Machine-learning estimates, not calculations

estimated r²SCAN+rVV10 predicts that an orthorhombic YSi(010)/trigonal SrMg₂As₂(0001) stack (remark: this method failed a lab check: work of separation) has a work of separation per unit area of 1.41 J m⁻².

estimated r²SCAN+rVV10 gives a L12 NbRh₃(100)/loellingite FeAs₂(101) stack (remark: this method failed a lab check: work of separation) a work of separation per unit area of 3.68 J m⁻².

estimated r²SCAN+rVV10 predicts that a WC-type ZrTe(101̄1)/tetragonal MoO₂(100) stack has a work of separation per unit area of 2.51 J m⁻².

estimated r²SCAN+rVV10 gives Im-3m Ta(100) on P21/m Zn3Mo2O9(001) (remark: this method failed a lab check: work of separation) a work of separation per unit area of 3.14 J m⁻².